formula, space group, case, functional, remark, ionization potential (IP) [eV]
CuC3N7H2, P2_1/c, "(100) face, from the bulk band edges", ML-HSE, -, 6.15
BaAs2O6, P-31m, "(11-21) face, from the bulk band edges", ML-r²SCAN, -, 7.60
sodium cobalt selenide Na6CoSe4, P6_3mc, "(10-10) face, from the bulk band edges", ML-r²SCAN+rVV10, -, 3.39
copper calcium chromium oxide CuCaCr2O8, C2/m, "(100) face, from the bulk band edges", ML-r²SCAN+U, -, 7.90
LaTa7Ge2WO25, P21/m, "(30-1) surface, from the bulk band edges", ML-r²SCAN, -, 6.04
CuMoO4, C2/m, "(110) surface, from the bulk band edges", ML-r²SCAN+U, -, 7.35
dysprosium copper molybdenum oxide Dy4Cu3MoO12, P2_1/m, "(001) face, from the bulk band edges", ML-HSE, 4f levels left out, 7.35
Zn2SnS4, I-42m, "(110) surface, from the bulk band edges", ML-r²SCAN, -, 6.86